Ag(001) on top of Al-terminated LiAlO₂(101) was studied in ML-r²SCAN+rVV10 with HSE06 band edges, where its barrier height ΦBn equals 3.3 eV.

Within ML-r²SCAN+rVV10 with HSE06 band edges, Zr(0001) on NaF(001) (rock salt structure) is found to have a barrier height ΦBn of 2.1 eV.

Within ML-r²SCAN+rVV10 with HSE06 band edges, Pt3Sn(111) on Al2O3(0001) (corundum structure) is found to have a barrier height ΦBn of 5.6 eV.

Within ML-r²SCAN+rVV10 with HSE06 band edges, In(101) on top of GaPO₄(011̄2) is found to have a barrier height ΦBn of 2.3 eV.

Os(0001) on top of CaF₂(110) was studied in ML-r²SCAN+rVV10 with HSE06 band edges, where its barrier height ΦBn equals 4.6 eV.

Within ML-r²SCAN+rVV10 with HSE06 band edges, CuAu(101) on top of LaGaO₃(010) is found to have a barrier height ΦBn of 3.2 eV.

Ag(111) on SiC(10−10) (4H structure) was studied in ML-r²SCAN+rVV10 with HSE06 band edges, where its barrier height ΦBn equals 1.8 eV.

Cr(110) on top of Y₂SiO₅(1̄11) was studied in ML-r²SCAN+rVV10 with HSE06 band edges, where its barrier height ΦBn equals 2.4 eV.